single-layer ZrS2 supported on Mo(110) was studied in ML-r2SCAN+rVV10 with HSE06 band edges (remark: this method failed a lab check), where its n-type SBH equals 0.55 eV.

Within ML-r2SCAN+rVV10 with HSE06 band edges, single-layer PtTe2 supported on TiSe2 (remark: this method failed a lab check) is found to have an n-type SBH of 0.98 eV.

single-layer WSe2 supported on Fe(100) was studied in ML-r2SCAN+rVV10 with HSE06 band edges (remark: this method failed a lab check), where its n-type SBH equals 0.50 eV.

Within ML-r2SCAN+rVV10 with HSE06 band edges, monolayer SnS on Zn(0001) (remark: this method failed a lab check) is found to have an n-type SBH of 0.89 eV.

single-layer MoSi2N4 supported on CoSi2(110) was studied in ML-r2SCAN+rVV10 with HSE06 band edges (remark: this method failed a lab check), where its n-type SBH equals 1.14 eV.

monolayer GaS on Zn(10-10) was studied in ML-r2SCAN+rVV10 with HSE06 band edges (remark: this method failed a lab check), where its n-type SBH equals 0.74 eV.

single-layer WSe2 supported on VSe2 was studied in ML-r2SCAN+rVV10 with HSE06 band edges (remark: this method failed a lab check), where its n-type SBH equals 1.56 eV.

single-layer ZrNCl supported on RhTe2 was studied in ML-r2SCAN+rVV10 with HSE06 band edges (remark: this method failed a lab check), where its n-type SBH equals 0.50 eV.